1. monolayer MoSe2 on W(100): ML-r2SCAN+rVV10 unrelaxed work of separation 2.1 J/m²
2. monolayer SnS2 on Al(100): ML-r2SCAN+rVV10 unrelaxed work of separation 7.5 J/m²
3. monolayer BiOI on 1T-TaSe2: ML-r2SCAN+rVV10 unrelaxed work of separation 0.2 J/m²
4. 1L GeSe contacted by TiTe2: ML-r2SCAN+rVV10 unrelaxed work of separation 0.3 J/m²
5. monolayer antimonene on AuAl2(111): ML-r2SCAN+rVV10 unrelaxed work of separation 0.9 J/m²
6. 1L PtSe2 contacted by 1T-TaSe2: ML-r2SCAN+rVV10 unrelaxed work of separation 0.3 J/m²
7. monolayer PtTe2 on Sn(100): ML-r2SCAN+rVV10 unrelaxed work of separation 0.5 J/m²
8. 1L PtSe2 contacted by NiTe2: ML-r2SCAN+rVV10 unrelaxed work of separation 0.3 J/m²
9. 1L ZrSe3 contacted by Pt(111): ML-r2SCAN+rVV10 unrelaxed work of separation 1.7 J/m²
10. 1L GaTe contacted by ZrSiS: ML-r2SCAN+rVV10 unrelaxed work of separation 0.3 J/m²
11. 1L SnS2 contacted by Ti2CCl2: ML-r2SCAN+rVV10 unrelaxed work of separation 0.2 J/m²
12. 1L ZrSe2 contacted by Sb(0001): ML-r2SCAN+rVV10 unrelaxed work of separation 0.3 J/m²
13. 1L SnSe contacted by NiAl(110): ML-r2SCAN+rVV10 unrelaxed work of separation 1.2 J/m²
14. 1L BiOBr contacted by 1T-TaSe2: ML-r2SCAN+rVV10 unrelaxed work of separation 0.2 J/m²
15. 1L PbI2 contacted by Bi(0001): ML-r2SCAN+rVV10 unrelaxed work of separation 0.2 J/m²
16. 1L antimonene contacted by TaC(100): ML-r2SCAN+rVV10 unrelaxed work of separation 0.9 J/m²